Estimates, from a fitted model

# ML-estimated band gap [electronvolts]; ML-estimated Debye temperature θ_D [K]; ML-estimated melting temperature [K]
TiS0.22Se1.78, 0.08, 240, 1371
LiTmS2, 3.6, 310, 1856
InP0.8Sb0.2, 0.9, 270, 1122
CuSe4SnTi, 0.48, 210, 1066
In0.99B0.01P, 1.3, 300, 1274
Mg0.9Ni0.1F2, 7.6, 620, 1460
CuIn2S4, 1.1, 250, 1200
K0.06Na2.94ErCl6, 6.5, 230, 874
Eu2Si0.2Ge0.8O4, 2.4, 350, 1791
SnSr3Te4, 1.5, 200, 1622
H8PtC2N2S3, 2.8, 230, 511
Ag3S4Ta, 2.6, 160, 1109
Fe1.0583Os0.0327Al1.908O4, 2.9, 670, 2004
TlHg3Sb1.98Au0.02Br3, 1.6, 120, 574
Ba2NiOS6Si2 (P-421m, #113), 2.5, 280, 1452
As3BiCs4O7, 2.9, 180, 992
BaCo2FS3, 1.2, 280, 1302
KSbSe1.98S0.02, 1.4, 160, 824
Al2O1.8Se1.2 (Cc), 4.0, 370, 1622
CuK6O10W2, 2.5, 270, 1185
Hf2SN2 (P63/mmc), 3.1, 410, 2654
CaCdOTe (P63mc, #186), 2.4, 230, 1414
AgIn0.5Ga0.5S2, 2.2, 230, 1236
BCoMgO4, 2.7, 700, 1742
GeNa2S3, 3.2, 260, 928
Ge0.95Si0.05Te2, 0.41, 160, 759
Rb3CeI6, 2.7, 110, 875
GaBr3O9, 4.8, 260, 563
Co3Na2O12SeTb3, 2.4, 420, 1584
AgH, 2.0, 230, 696
Fe2O8Te3, 2.7, 270, 1039
Y2Cu(SO)2, 1.3, 340, 1636